## amorphous Ni<sub>9</sub>P alloy
ML-DFT-r2SCAN results
remark: a learned potential made the glass
formation energy relative to the pure elements: -0.04 eV/atom

## amorphous cobalt-tantalum-barium alloy (61 at.% Co, 22 at.% Ta and 17 at.% Ba)
ML-DFT-r2SCAN results
remark: a learned potential made the glass
formation energy relative to the pure elements: 0.14 eV/atom

## a-Si<sub>0.853</sub>C<sub>0.147</sub>:H (25 at.% H, ρ = 2.007 g/cm³)
ML-r2SCAN+rVV10 results
remark: a learned potential made the glass
formation energy relative to the pure elements: 0.20 eV/atom

## amorphous Al58B30Na9Sr3 oxide
ML-r2SCAN+rVV10 results
remark: a learned potential made the glass
formation energy relative to the pure elements: -2.96 eV/atom

## amorphous Ge44Se21Te35
ML-r2SCAN+rVV10 results
remark: a learned potential made the glass
formation energy relative to the pure elements: -0.01 eV/atom

## amorphous indium-arsenic-antimony-selenium (9 at.% In, 39 at.% As, 14 at.% Sb and 38 at.% Se)
ML-r2SCAN+rVV10 results
remark: a learned potential made the glass
formation energy relative to the pure elements: -0.11 eV/atom

## a-Sn-In-Al-O (cation ratio Sn:In:Al = 66:19:15)
ML-r2SCAN+rVV10 results
remark: a learned potential made the glass
formation energy relative to the pure elements: -1.94 eV/atom

## a-Si<sub>21.9</sub>Hf<sub>15.8</sub>O<sub>36.1</sub>N<sub>26.2</sub>
ML-r2SCAN+rVV10 results
remark: a learned potential made the glass
formation energy relative to the pure elements: -2.39 eV/atom

## amorphous germanium-antimony-tellurium (19 at.% Ge, 8 at.% Sb and 73 at.% Te)
ML-r2SCAN+rVV10 results
remark: a learned potential made the glass
formation energy relative to the pure elements: 0.07 eV/atom

## amorphous iron-tungsten-aluminum alloy (79 at.% Fe, 14 at.% W and 7 at.% Al)
ML-DFT-r2SCAN results
remark: a learned potential made the glass
formation energy relative to the pure elements: 0.19 eV/atom

## amorphous Y/Si-doped BaO (11 cation % Y and 9 cation % Si)
ML-r2SCAN+rVV10 results
remark: a learned potential made the glass
formation energy relative to the pure elements: -3.05 eV/atom

## amorphous sodium-iridium-titanium alloy (58 at.% Na, 35 at.% Ir and 7 at.% Ti)
ML-DFT-r2SCAN results
remark: a learned potential made the glass
formation energy relative to the pure elements: 0.01 eV/atom

## amorphous Si63Na19Al18 oxide
ML-r2SCAN+rVV10 results
remark: a learned potential made the glass
formation energy relative to the pure elements: -2.94 eV/atom

## a-Hf<sub>24.4</sub>Zr<sub>13.2</sub>O<sub>36.8</sub>N<sub>25.6</sub>
ML-r2SCAN+rVV10 results
remark: a learned potential made the glass
formation energy relative to the pure elements: -2.85 eV/atom

## amorphous germanium-silicon-selenium (4 at.% Ge, 25 at.% Si and 71 at.% Se)
ML-r2SCAN+rVV10 results
remark: a learned potential made the glass
formation energy relative to the pure elements: -0.32 eV/atom

## a-Si-K-Ga-Mg-O (cation ratio Si:K:Ga:Mg = 65:22:10:3)
ML-r2SCAN+rVV10 results
remark: a learned potential made the glass
formation energy relative to the pure elements: -2.80 eV/atom

## a-Nb-Al-Si-O (cation ratio Nb:Al:Si = 69:25:6)
ML-r2SCAN+rVV10 results
remark: a learned potential made the glass
formation energy relative to the pure elements: -2.91 eV/atom

## a-Zr-Al-Si-O (cation ratio Zr:Al:Si = 41:38:21)
ML-r2SCAN+rVV10 results
remark: a learned potential made the glass
formation energy relative to the pure elements: -3.33 eV/atom

## amorphous zirconium-tungsten-calcium-nitrogen (55 at.% Zr, 9 at.% W, 7 at.% Ca and 29 at.% N)
ML-DFT-r2SCAN results
remark: a learned potential made the glass
formation energy relative to the pure elements: -0.80 eV/atom

## amorphous Sr-doped HfO<sub>2</sub> (23 cation % Sr)
ML-r2SCAN+rVV10 results
remark: a learned potential made the glass
formation energy relative to the pure elements: -3.68 eV/atom

## amorphous iron-molybdenum-phosphorus-carbon alloy (68 at.% Fe, 13 at.% Mo, 15 at.% P and 4 at.% C)
ML-DFT-r2SCAN results
remark: a learned potential made the glass
formation energy relative to the pure elements: 0.01 eV/atom

## amorphous B48Ni43W9 oxide
ML-r2SCAN+rVV10 results
remark: a learned potential made the glass
formation energy relative to the pure elements: -2.16 eV/atom

## amorphous zirconium-platinum-boron alloy (64 at.% Zr, 16 at.% Pt and 20 at.% B)
ML-DFT-r2SCAN results
remark: a learned potential made the glass
formation energy relative to the pure elements: -0.48 eV/atom

## a-Pb-Si-Ta-Hf-O (cation ratio Pb:Si:Ta:Hf = 51:23:20:6)
ML-r2SCAN+rVV10 results
remark: a learned potential made the glass
formation energy relative to the pure elements: -2.41 eV/atom